crystal; space group; functional; remark; predicted E_g^dir (with SOC) [eV]
BiHgBaNa; #216; ML-HSE06; -; 0.60
AgBSe₂; #15; ML-r2SCAN+rVV10; -; 1.48
Dy2SnBr8; C2/m; ML-r2SCAN+rVV10; 4f levels left out; 2.91
Ti4H3CuI2Te2; P212121; ML-HSE06; -; 1.15
Bi₂Li₃Ba₉AsN₄; #14; ML-r2SCAN+rVV10; -; 0.69
ordered Sn₀.₂₅Si₀.₇₅O₂; #71; ML-HSE06; -; 4.94
CuBiTe₂; #62; ML-HSE06; -; 0.55
InClNa; #5; ML-r2SCAN+rVV10; -; 1.05
LiNaCsBr₃; #63; ML-HSE06; -; 5.45
Lu₂NaSbO₆; #148; ML-HSE06; -; 5.28
Cs2KH3; P42nm; ML-r2SCAN+rVV10; -; 2.82
ordered Mg₀.₅Cd₀.₅S; #8; ML-r2SCAN; -; 2.58
NbAcLiN₃; #63; ML-r2SCAN; -; 0.77
Al₂Se₂ClBr; #8; ML-r2SCAN+rVV10; -; 3.23
TlRb₂Na₃Br₆; #12; ML-HSE06; -; 4.32
Ca₂NaIO₆; #14; ML-HSE06; -; 5.12
BiBO3; R-3c; ML-HSE06; -; 3.08
K₂CsBr₃; #2; ML-HSE06; -; 5.36
PdSnS₂; #6; ML-r2SCAN+rVV10; -; 0.62
MnGeO4; P4/m; ML-HSE06; -; 3.29
OsK₂O₂F₄; #139; ML-r2SCAN+rVV10; -; 1.65
ScZn6GaAg2P4S20; I-4; ML-r2SCAN; -; 2.27
Ir₂LiNaCs₄F₁₂; #15; ML-HSE06; -; 4.04
ScKRb₂I₆; #225; ML-r2SCAN+rVV10; -; 2.60
ZrAgNaSe₂O; #147; ML-HSE06; -; 1.91
ClGeF₃; #2; ML-HSE06; -; 6.05
La4O5F2; P21; ML-r2SCAN; -; 4.36
AcMn₂SbO₆; #14; ML-r2SCAN; -; 2.10
FrAgF6; R-3m; ML-HSE06; -; 3.44
BiTlSeS; #149; ML-r2SCAN+rVV10; -; 0.30
RbK₅Br₆; #12; ML-HSE06; -; 5.50
ZnSrF4; P-1; ML-r2SCAN; -; 5.68